Within ML-HSE06 + SOC, Hg0.25Zn0.75S0.5625Se0.4375/ZnSe on GaAs(001) (remark: this method failed a lab check) is found to have an electron barrier from the first layer into the second of 0.57 eV.

the In0.625Al0.375As/In0.9375Ga0.0625P0.3125Sb0.6875 heterojunction grown on AlAs(001) was studied in ML-HSE06 + SOC (remark: this method failed a lab check), where its electron barrier from the first layer into the second equals -0.27 eV.

Within ML-HSE06 + SOC, the GaAs0.125Sb0.875/In0.75Al0.25P heterojunction grown on In0.375Al0.625As(001) (remark: this method failed a lab check) is found to have an electron barrier from the first layer into the second of -0.13 eV.

the InAs/In0.125Ga0.875As heterojunction grown on Si0.03Ge0.97(001) was studied in ML-HSE06 + SOC (remark: this method failed a lab check), where its electron barrier from the first layer into the second equals 0.43 eV.

the In0.5625Ga0.4375As0.5625Sb0.4375/In0.375Al0.625P0.125Sb0.875 heterojunction grown on InAs(110) was studied in ML-HSE06 + SOC (remark: this method failed a lab check), where its electron barrier from the first layer into the second equals 0.96 eV.

the Hg0.6875Cd0.3125Te/Cd0.125Mg0.875Te heterojunction grown on Zn0.6875Cd0.3125Te(110) was studied in ML-HSE06 + SOC (remark: this method failed a lab check), where its electron barrier from the first layer into the second equals 1.53 eV.

the Al0.125Ga0.875As/ZnS0.125Se0.625Te0.25 heterojunction grown on GaAs(110) was studied in ML-HSE06 + SOC (remark: this method failed a lab check), where its electron barrier from the first layer into the second equals 0.05 eV.

Within ML-HSE06 + SOC, the InAs0.625P0.375/In0.4375Al0.125Ga0.4375As heterojunction grown on InP(001) (remark: this method failed a lab check) is found to have an electron barrier from the first layer into the second of 0.15 eV.

Within ML-HSE06 + SOC, the Al0.6875Ga0.3125As0.5P0.5/In0.8125Al0.0625Ga0.125As0.375P0.625 heterojunction grown on GaAs(001) (remark: this method failed a lab check) is found to have an electron barrier from the first layer into the second of -0.27 eV.

the In0.375Ga0.625As/CdS0.75Se0.25 heterojunction grown on InP(001) was studied in ML-HSE06 + SOC (remark: this method failed a lab check), where its electron barrier from the first layer into the second equals 0.03 eV.

the Al0.5625Ga0.4375As0.0625Sb0.9375/InAs heterojunction grown on In0.375Al0.625As(001) was studied in ML-HSE06 + SOC (remark: this method failed a lab check), where its electron barrier from the first layer into the second equals -1.01 eV.

Within ML-HSE06 + SOC, InAs0.4375P0.5625/Al0.6875Ga0.3125As0.4375Sb0.5625 on InP(001) (remark: this method failed a lab check) is found to have an electron barrier from the first layer into the second of 0.94 eV.

the In0.5625Ga0.4375As/InAs heterojunction grown on GaAs(001) was studied in ML-HSE06 + SOC (remark: this method failed a lab check), where its electron barrier from the first layer into the second equals -0.20 eV.

the In0.75Ga0.25As0.5Sb0.5/In0.8125Al0.1875As heterojunction grown on In0.875Al0.125As(001) was studied in ML-HSE06 + SOC (remark: this method failed a lab check), where its electron barrier from the first layer into the second equals -0.08 eV.

Within ML-HSE06 + SOC, the Si0.78125Ge0.21875/Hg0.3125Mg0.6875S heterojunction grown on Ge(110) (remark: this method failed a lab check) is found to have an electron barrier from the first layer into the second of -0.12 eV.

the AlAs0.1875Sb0.8125/Al0.125Ga0.875As heterojunction grown on InAs(110) was studied in ML-HSE06 + SOC (remark: this method failed a lab check), where its electron barrier from the first layer into the second equals -1.18 eV.

the ZnSe0.375Te0.625/GaSb heterojunction grown on GaSb(001) was studied in ML-HSE06 + SOC (remark: this method failed a lab check), where its electron barrier from the first layer into the second equals -0.17 eV.

Within ML-HSE06 + SOC, AlAs0.125Sb0.875/In0.0625Al0.9375Sb on InAs0.3125Sb0.6875(001) (remark: this method failed a lab check) is found to have an electron barrier from the first layer into the second of 0.14 eV.

the Al0.9375Ga0.0625N/Mg0.1875Zn0.8125O heterojunction grown on GaN(0001) was studied in ML-HSE06 + SOC (remark: this method failed a lab check), where its electron barrier from the first layer into the second equals -1.35 eV.

the Ge/Si0.8125Ge0.1875 heterojunction grown on Si0.5Ge0.5(001) was studied in ML-HSE06 + SOC (remark: this method failed a lab check), where its electron barrier from the first layer into the second equals -0.53 eV.

Within ML-HSE06 + SOC, the In0.9375Al0.0625As/AlAs0.1875Sb0.8125 heterojunction grown on InP(001) (remark: this method failed a lab check) is found to have an electron barrier from the first layer into the second of 0.98 eV.

Within ML-HSE06 + SOC, the InAs0.5625P0.4375/In0.8125Ga0.1875As0.6875P0.3125 heterojunction grown on GaSb(001) (remark: this method failed a lab check) is found to have an electron barrier from the first layer into the second of -0.05 eV.

In0.25Ga0.75P/Si0.78125Ge0.21875 on GaP0.875Sb0.125(110) was studied in ML-HSE06 + SOC (remark: this method failed a lab check), where its electron barrier from the first layer into the second equals -0.45 eV.

the Si0.84375Ge0.15625/Al0.875Ga0.125As0.8125P0.1875 heterojunction grown on Si(001) was studied in ML-HSE06 + SOC (remark: this method failed a lab check), where its electron barrier from the first layer into the second equals 0.13 eV.